Ca3AsS3 (P21/c) by ML-r2SCAN+rVV10 → average LTC at 300 K excluding isotope scattering, from r2SCAN Boltzmann transport calculations 2.58 W/(m·K)
amorphous Si10Te67S23 (at.%) by ML-r2SCAN with HSE06's shift (remark: a learned potential made the glass; this method failed a lab check) → estimated Tauc gap energy E_T 0.64 eV
tetragonal Y4SiSe3(100) surface (No. 139) by ML-DFT-r2SCAN → electron work function 2.84 eV
CaFe2O4-type strontium indate, La atom occupying a Sr lattice site, under the most favorable growth conditions for the defect by ML-r2SCAN with HSE06 band edges (remark: further charges may be stable) → formation energy (E_F = E_g/2) -1.18 eV
orthorhombic Ba4N2S (No. 63) by ML-DFT-r2SCAN → conduction-band effective mass 0.56 m_0
Ni3Sc/amorphous HfO2 gate stack, interfacial oxygen 7 nm⁻² by ML-DFT-r2SCAN (remark: a learned potential made the glass) → W_sep (unrelaxed) 3.85 J m-2
orthorhombic Co3Pd2B (No. 65) by ML-DFT-r2SCAN → shear elastic modulus 65 GPa
rhombohedral ordered BaHg3Zr0.5Hf3.5O12 (No. 146) by ML-r2SCANh → electronic contribution to the dielectric constant 4.87